Q: What does ML-r2SCAN+rVV10 give for Cl₆RbSb (C2/c)?
A: The electron band mass is 1.74 m0.

Q: What does ML-HSE give for Cs₂GeMgTe₄ (C2/c)?
A: The estimated band gap is 1.40 eV.

Q: What does ML-r2SCAN+rVV10 give for non-crystalline (SiO₂)₀.₇₃(BaO)₀.₁₉(TiO₂)₀.₀₈ (remark: a learned potential made the glass)?
A: The ΔE_f is -3.08 eV per atom.

Q: What does ML-r2SCAN with HSE06 band edges give for the AlAs(001)–Hf₂Ga interface (remark: this method failed a lab check)?
A: The Φ_Bn is 0.73 eV.

Q: What does ML-r²SCAN give for Al with In in solid solution (400 K)?
A: The ΔG_seg at grain boundaries is -0.52 eV.

Q: What does ML-r²SCAN give for LiN₈NdP₄ (Pnma) (remark: without LO-TO splitting)?
A: The highest Γ-point phonon frequency is 1263 cm^-1.

Task: estimate the ML-HSE result for non-crystalline (MgO)₀.₅₉₂(Al₂O₃)₀.₂₃₂(Ta₂O₅)₀.₁₇₆ (remark: a learned potential made the glass).
Answer: estimated band gap including tail states 5.09 eV

Task: estimate the ML-r2SCAN+rVV10 result for the Na₂O(111)–Sn(100) interface (remark: this method failed a lab check).
Answer: separation work 0.45 J m-2

Q: What does ML-r²SCAN give for Hf₃Be on top of a-HfO₂ (remark: a learned potential made the glass)?
A: The unrelaxed W_sep is 3.87 J m-2.

Q: What does ML-r²SCAN give for non-crystalline Zr₀.₆₄Hf₀.₁₆Al₀.₁₂Si₀.₀₈O₀.₇₉N₀.₇₆ (remark: a learned potential made the glass)?
A: The total dielectric constant (electronic + ionic) is 24.7.

Q: What does ML-PBEsol + spin-orbit coupling give for AlCuHfSi (P4/nmm)?
A: The electron-phonon resistivity at 300 K is 16.2 μΩ cm.

Task: estimate the ML-r2SCAN+rVV10 result for amorphous Sn57Y31Sr12 oxynitride with 20% N (remark: a learned potential made the glass).
Answer: Young's modulus (Y) 102 GPa